Neural-network predictions for real and hypothetical materials (not calculations):

Crystal  Method  Unrelaxed separation energy per unit area [J m⁻²]
monolayer BiOI on Sn(100)  ML-r2SCAN+rVV10  0.3
single-layer BiOI supported on CuZn (110)  ML-r2SCAN+rVV10  0.3
single-layer α-In<sub>2</sub>Se<sub>3</sub> (octahedral In down) supported on Ir (100)  ML-r2SCAN+rVV10  3.5
single-layer InSe supported on HfSiS  ML-r2SCAN+rVV10  0.3
monolayer MoSe2 on Ti(0001)  ML-r2SCAN+rVV10  2.0
single-layer TiS<sub>3</sub> supported on Ni<sub>3</sub>N<sub>2</sub>Cl<sub>2</sub>  ML-r2SCAN+rVV10  0.4
monolayer arsenene on Cu(111)  ML-r2SCAN+rVV10  1.2
single-layer MoTe<sub>2</sub> supported on Pd (111)  ML-r2SCAN+rVV10  1.6
single-layer InSe supported on TaC (100)  ML-r2SCAN+rVV10  0.6
single-layer ZrS<sub>3</sub> supported on VS<sub>2</sub>  ML-r2SCAN+rVV10  0.3
single-layer SnS<sub>2</sub> supported on 1T-TaS<sub>2</sub>  ML-r2SCAN+rVV10  0.2
single-layer HfS<sub>2</sub> supported on Ir (100)  ML-r2SCAN+rVV10  2.0